Rough figures, taken from calculations and perturbed at random.

Within approximate HSE06 hybrid DFT, the transition level ε(0/−2) measured from the VBM for a titanium–hydrogen defect pair (Ti_{Hf}–Hᵢ) in ZrHfO₄ (Pc, long-range-ordered alloy) comes to 4.4 eV.
What does approximate r²SCAN+rVV10 with HSE06 band edges give for the valence band offset ΔE_v (positive if lower in FeAs₂) of the ZnPtF₆(011̄2)/FeAs₂(010) interface? about -2.90 eV.
In the approximate r2SCAN meta-GGA description of Sc in place of Ga or In at the interface of In0.5Ga0.5As on InP(001) (0.72×10¹⁴ per cm²), the E_seg (relative to bulk InP) is about -0.03 eV.
According to approximate r²SCAN+rVV10 with HSE06 band edges, the valence band offset ΔE_v (positive if lower in GeSe) for a bilayer with GeSe on top of ZrNI (remark: this method failed a lab check: barrier for holes) equals -0.61 eV.
For interfacial H_i in Si₀.₅Ge₀.₅/Si(111) (1.95×10¹⁴/cm²) (remark: the alloy is an ordered stand-in), we find the approximate HSE06 hybrid DFT ΔE (main interface site → interstitial site in Si interior) to be -0.01 eV.
Modelling P21/c ZrO2(110) on P42/mnm GeO2(100) with approximate r²SCAN+rVV10, one finds that the work per unit area to separate the interface into two free surfaces is 1.10 J/m².
Method: approximate HSE06 hybrid DFT; property: binding energy (positive = bound) for E_F at midgap; structure: an antimony–hydrogen defect pair (Sb_{Ge}–Hᵢ) in diamond-cubic Ge (Fd3̄m); value: 0.32 eV.
According to approximate r²SCAN+rVV10 with HSE06 band edges, the Schottky barrier height for electrons for a Zr₅Al₃C(0001)/BaF₂(111) Schottky contact (remark: this method failed a lab check: a barrier's change between two metals on one substrate) equals 2.60 eV.
The work of separation with slabs frozen at the interface geometry obtained with approximate r2SCAN meta-GGA for Ag₃Si on a ZrO₂ substrate (remark: a learned potential made the glass) is about 1.04 J/m².
According to approximate r2SCAN meta-GGA, the transition level ε(0/−1) measured from the VBM for a carbon-on-nitrogen substitution (C_{N}) in h-BN (P6₃/mmc) equals 2.04 eV.
Within the approximate r2SCAN meta-GGA approximation, the migration energy barrier along the [0 0 1] direction for Hfᵢ migration in α-quartz GeO₂ (P3₁21, doubly positive) (remark: The program warned of excitonic_instability at the lowest form or on the highest hop, so an electronic state may not be the lowest; At the highest saddle the closed shell isn't the lowest electronic state) takes the value about 2.32 eV.
